Crystal  Symmetry  System  Theory  Remark  Result
GaAlSnO5  C2/m  -  ML-r2SCAN+rVV10  -  E_f -2.40 eV per atom
crystalline PtRe electrode on a-ZrO2  -  -  ML-r2SCAN  a learned potential made the glass  W_sep (unrelaxed) 2.28 J m-2
crystalline Ta3CoN4 electrode on a-Al2O3  -  -  ML-r2SCAN  a learned potential made the glass; this method failed a lab check  effective work function 4.91 eV
amorphous C52H33Ta15 (ρ = 2.144 g/cm³)  -  -  ML-r2SCAN+rVV10  a learned potential made the glass  formation energy E_f 0.07 eV per atom
amorphous N68Ge25Y7 oxynitride with 22% N  -  -  ML-r2SCAN+rVV10  a learned potential made the glass  Young's modulus 46.3 GPa
Mg4Nb2O9(0001)/Cu2CdSiTe4(110)  -  -  ML-r2SCAN+rVV10 with HSE06 band edges  -  E_v(Mg4Nb2O9) - E_v(Cu2CdSiTe4) -2.38 eV
(20-1) Rb2SmP2S7 surface  C2  from the bulk band edges  ML-HSE06  4f levels left out  ionisation energy 5.65 eV
U2SiO8·2H2O  Fddd  -  ML-r2SCAN  -  valence-band hole effective mass 3.5 mₑ